Q: What does an ML model of the bands' velocities (r²SCAN, with PBEsol's spin-orbit correction) give for La3Y4S8 [C2/m]?
A: The unscreened plasma frequency ωp from the r²SCAN functional is 3.95 eV.

Q: What does ML-r²SCANh give for tetragonal Zn4AsSe2Br [I-42m, #121]?
A: The formation energy from the elements is -0.71 eV/atom.

Q: What does ML-r²SCAN+rVV10 give for Hf0.59La0.41O1.218N0.385 glass (remark: a learned potential made the glass)?
A: The elastic modulus is 111 GPa.

Q: What does ML-DFT (r2SCAN) give for crystalline TiVN2 on amorphous HfO2 (remark: a learned potential made the glass; this method failed a lab check)?
A: The Φm,eff is 3.88 eV.

Task: estimate the ML model of a learned potential result for Ge10Si14As4Se72 glass.
Answer: mass per unit volume 3.56 g/cm³

Q: What does ML-DFT (r2SCAN) give for monoclinic Ag2RhMg8 [C2/m, #12]?
A: The estimated electronic band gap is 0.00 eV.

Task: estimate the ML-hybrid DFT (HSE06) result for Cu2Al2O7 [Fdd2].
Answer: estimated electronic band gap 1.68 eV

Q: What does ML-r²SCAN+rVV10 give for Ag(001)/Si-terminated La2SiO5(010) (remark: this method failed a lab check)?
A: The reversible work per unit area to separate the interface into two free surfaces is 0.67 J/m^2.

Q: What does ML-HSE06 on a learned potential's paths give for Se migration by the interstitial mechanism in BeCdPd2Se4 [P4322] (charge: 2, path: the easiest)?
A: The migration barrier Em is 0.43 eV.

Q: What does ML-r²SCAN+rVV10 with HSE06 band edges give for Pnma CaZrO3(100) on F-43m BeTe(110)?
A: The VBM of CaZrO3 relative to BeTe is -3.65 eV.

Q: What does ML-DFT (r2SCAN) give for rhombohedral Rh4TiMg3 [R-3m, #166]?
A: The bare plasma frequency ωpl is 5.20 eV.

Q: What does ML-DFT (r2SCAN) give for the Ta–Ti antisite pair in tetragonal Cu2TaTi [P4/mmm, #123] (charge: 0)?
A: The antisite pair formation energy (nearby sites) is -0.05 eV.